formula	space group	system	method	remark	transition level ε(+/0) measured from the VBM [eV]
Ag2O3 (silver(III) oxide)	No. 43	Li in an interstitial position	ML-r2SCAN with HSE06 band edges	further charges may be stable	1.72
SrBi2Ta2O9 (strontium bismuth tantalate)	No. 36	vacant Ta site	ML-r2SCAN with HSE06 band edges	further charges may be stable	0.71